Machine-learning estimates, not calculations

Formula  Space group  System  Theory  Result
hexagonal La2O3  P-3m1  Be on La's site next to C on La's site  surrogate HSE06  energy lowering upon pairing, Be_La(+2) + C_La(+3) → Be_La–C_La(+5) 0.47 eV
wurtzite AlN  -  Mn_i interstitial beside Mg in place of one Al atom  ML-estimated HSE06  binding energy (positive if they attract) (Mg_Al(-1) + Mn_i(+1) → Mg_Al–Mn_i(0)) 0.93 eV
α-Al2O3  R-3c  complex of the Fe_Al substitutional defect and F substituting for O at nearest-neighbour separation  surrogate HSE06  binding energy (positive if they attract) (F_O(+1) + Fe_Al(+2) → F_O–Fe_Al(+3)) -0.89 eV
bixbyite In2O3  Ia-3  nearest-neighbour configuration of P on the O sublattice and the Zr_In substitutional defect  estimated HSE06  energy lowering upon pairing, P_O(-1) + Zr_In(+1) → P_O–Zr_In(0) 0.31 eV